Output of a DFT surrogate for real and hypothetical materials.

titanium nitride (001) deposited on lithium gallate (010) by ML-r²SCAN+rVV10 with HSE06 band edges => electron injection barrier 0.76 eV